Predictions of a model fitted to DFT for materials that may not exist (not simulated directly):

At the ML-r2SCAN and HSE06 level, CaBi2B4O10 (space group P-1) shows a static dielectric constant ε$_{0}$ of 13.3.
At the ML-r2SCAN meta-GGA level, YLaO$_{3}$ (space group P2$_{1}$/c) shows a static dielectric constant ε$_{0}$ of 26.3.
According to ML-r2SCAN meta-GGA, ordered RbIn$_{2.5}$Ga$_{2.5}$Se$_{4}$S$_{4}$ (space group P2/c) has a static dielectric constant ε$_{0}$ of 12.0.
At the ML-r2SCAN and r2SCAN+rVV10 level, Be2AlSbTe2 (space group Pmmm) shows a static dielectric constant ε$_{0}$ of 9.8.
According to ML-r2SCAN meta-GGA, ThAuIn (space group F-43m) has a static dielectric constant ε$_{0}$ of 29.5.
At the ML-HSE06 hybrid DFT level, TiUO$_{5}$ (space group P-1) shows a static dielectric constant ε$_{0}$ of 25.0.
According to ML-r2SCAN+U and HSE06, RbTlFeCl$_{4}$ (space group P-4) has a static dielectric constant ε$_{0}$ of 10.2.
At the ML-HSE06 hybrid DFT level, Ba$_{2}$WRe$_{2}$O$_{12}$ (space group P-42m) shows a static dielectric constant ε$_{0}$ of 6.39.
At the ML-r2SCAN meta-GGA level, Sr$_{4}$Si$_{10}$O$_{23}$F$_{2}$ (space group C2) shows a static dielectric constant ε$_{0}$ of 7.0.
According to ML-HSE06 hybrid DFT, DyInO3 (space group Pmm2) has a static dielectric constant ε$_{0}$ of 16.9.
According to ML-r2SCAN and r2SCAN+rVV10, La2SiAg6Se7 (space group R-3) has a static dielectric constant ε$_{0}$ of 19.2.
At the ML-HSE06 hybrid DFT level, Gd$_{4}$Sn$_{6}$Bi$_{2}$O$_{21}$ (space group C2/m) shows a static dielectric constant ε$_{0}$ of 29.8.